Estimates, from a fitted model

For each compound: ML-estimated ΔH_f [eV per atom]; ML-estimated average atomic volume [Å³]
NiO2 | -0.77 9.76
B2Os3 | -0.16 11.00
RbAsF4 | -2.50 18.39
In1.98Fe0.02O3 | -1.90 12.81
Ni(CeS2)2 | -1.87 20.9
PAsO | -0.86 19.79
Ti0.9Gd0.1O2 | -3.33 11.01
BiV2 | 0.00 17.85
SeSr2O5 | -2.32 15.03
SrH2O2 | -2.01 11.96
ScRh3I12 | -0.59 35.1
KSnBr5 | -1.17 35.1
TbSn3F9 | -2.93 16.97
EuCoO3 | -2.42 10.76
Pt2Au | 0.05 15.58
MnH8BrO8 | -0.89 9.84
ZnSe2O7 | -0.95 13.51
K4FeMo2Cl15 | -1.56 26.4
Er2Ga | -0.55 24.9
Cu3In | -0.06 13.94
KYO2 (R-3c) | -3.09 15.90
SrAs3 | -0.63 25.1
IrRh3 | -0.01 13.82
TmSbO4 | -2.72 12.36
K4I2O | -1.54 34.1
cubic Ge2Pd0.05Rh0.95 (Fm-3m, No. 225) | -0.40 16.20
tetragonal Ge2Au (I4/mcm, No. 140) | 0.02 19.05
P3HC2 | 0.30 17.32
Ce13Sr2 | -0.04 37.4
monoclinic PtBr4 (C2/m, No. 12) | -0.36 28.3
Nd1.92Gd0.08Zr2O7 | -3.82 13.85
Li2Cr3O10 | -1.77 12.96